Approximate values from a learned model for real and hypothetical materials

Calculations on CaMnSc₂O₆ (space group R3̄, No. 148) with ML-r2SCAN+U yield an incompressibility of 136 GPa.
With ML-r2SCAN, we obtain for BaPd₃Sb₂ (space group C2/m, No. 12) an incompressibility of 78 GPa.
Calculations on SrSiB2O6 (space group P1) with ML-r2SCAN yield an incompressibility of 110 GPa.
With ML-r2SCAN+rVV10, we obtain for C₁₆H₁₆N₂O₂ (space group P1̄, No. 2) an incompressibility of 13.8 GPa.
Calculations on Ba₇Zn₂In₆FePd₃ (space group I4/mmm, No. 139) with ML-r2SCAN yield an incompressibility of 30.0 GPa.
Calculations on Mg₁₁Co₂Pb₇Ge₁₀O₄₀ (space group R3̄m, No. 166) with ML-r2SCAN+U yield an incompressibility of 130 GPa.
With ML-r2SCAN+rVV10, we obtain for La₂Th₆GeAs₇ (space group C2/m, No. 12) an incompressibility of 97 GPa.
Calculations on TaTeGa (space group Cmcm, No. 63) with ML-r2SCAN yield an incompressibility of 54 GPa.
With ML-r2SCAN, we obtain for Li₂BeP₃Pt₆ (space group Pm, No. 6) an incompressibility of 154 GPa.
Calculations on KNa₇Li₁₆I₂₄ (space group P4/ncc, No. 130) with ML-r2SCAN+rVV10 yield an incompressibility of 17.0 GPa.
Calculations on NiBe₃₁O₃₂ (space group Fmm2, No. 42) with ML-r2SCAN yield an incompressibility of 214 GPa.
With ML-PBEsol, we obtain for ordered Hf₀.₅Ti₀.₅Nb₂S₉ (space group P1̄, No. 2) an incompressibility of 34.2 GPa.